Machine-learning estimates for known or invented materials.

| crystal | space group | functional | remark | result |
|---|---|---|---|---|
| YRbSe2 | P6_3/mmc, #194 | ML-r²SCAN+rVV10 | - | F_vib(100 K) 16 meV per atom |
| Sn3AuIr4Y2 | P-4m2, #115 | ML-r²SCAN | - | imaginary part of the interband dielectric function at 3 eV 12 |
| Al2Ir2CoVTi2 | P-4m2, #115 | ML-r²SCAN | - | unscreened plasma energy of the conduction electrons 1.6 eV |
| Zn2PdSr | R-3m, #166 | ML-r²SCAN | - | speed of longitudinal sound waves 3.7 km s⁻¹ |
| CaPdFe2O6 | R-3, #148 | ML-r²SCAN | - | F_vib(298 K) 44 meV per atom |
| KNaNdTiNbO7 | P-1 | ML-r²SCAN | - | F_vib(50 K) 61 meV per atom |
| Sr2(CN2)I2 | C2/m | ML-r²SCAN | - | average longitudinal optical (LO) phonon energy 27 meV |
| Ce3Cu5Si | Imma | ML-r²SCAN | - | DOS(E_F) 0.9 per eV per atom |
| Pt4Sr2Sb3As | P-4m2, #115 | ML-r²SCAN | - | electronic density of states at the Fermi level N(E_F) 0.47 per eV per atom |
| In4SbP3 | P-43m, #215 | ML-r²SCAN+rVV10 shifted to the HSE06 gap | - | photon energy at which the direct absorption coefficient reaches 1 μm⁻¹ 0.9 eV |
| Fe5MgO12 | P-1, #2 | ML-r²SCAN+U+rVV10 | - | pressure derivative of the band gap -18 meV/GPa |
| MgSrS2 | I-42d, #122 | ML-HSE | - | mass density 2.8 g/cm³ |
| Er(SH)2Cl | P21/m | ML-HSE | 4f levels left out | predicted SOC-corrected minimum direct gap 3.4 eV |
| Ir2LaBaGe4 | Amm2, #38 | ML-r²SCAN | - | imaginary part of the interband dielectric function at 1.25 eV 20 |
| PtRu14TiO32 | Pm, #6 | ML-r²SCAN | - | imaginary part of the dielectric constant at a wavelength of 633 nm 8 |
| NdAlBPd2Pt3 | Pnma, #62 | ML-r²SCAN | - | 650 nm reflectance 56 % |